Machine-learning estimates, not calculations

{"formula": "ZrRu(100) (Pm-3m) grown on YSi2(101) (I41/amd)", "xc": "ML-predicted r2SCAN+rVV10", "work of separation W_sep [J/m²]": 4.7}
{"formula": "P6/mmm AlB2(10-12) on Cmcm NiB(010)", "xc": "ML-predicted r2SCAN+rVV10", "work of separation W_sep [J/m²]": 2.7}
{"formula": "Ti(0001) (P63/mmc) grown on MgNb2O6(100) (Pbcn)", "xc": "ML-predicted r2SCAN+rVV10", "remark": "this method failed a lab check: work of separation", "work of separation W_sep [J/m²]": 3}
{"formula": "Al3Sc(111)/KCl(001)", "xc": "ML-predicted r2SCAN+rVV10", "remark": "this method failed a lab check: a work of adhesion's change between two substrates", "work of separation W_sep [J/m²]": 0.3}
{"formula": "Mg(0001) on TaN-ended Ta2N(10−11) (ε-Fe2N structure)", "xc": "ML-predicted r2SCAN+rVV10", "remark": "this method has passed no lab check, and failed one on pairs that react", "work of separation W_sep [J/m²]": 2}
{"formula": "P4132 Mo3Al2C(110) on Cmcm Nb2B3(010)", "xc": "ML-predicted r2SCAN+rVV10", "work of separation W_sep [J/m²]": 4.6}
{"formula": "RbO(001) (Immm) grown on TlBiS2(0001) (R-3m)", "xc": "ML-predicted r2SCAN+rVV10", "work of separation W_sep [J/m²]": 0.4}
{"formula": "P21/c As2Se3(010) on P4/nmm PbBrF(001)", "xc": "ML-predicted r2SCAN+rVV10", "work of separation W_sep [J/m²]": 0.2}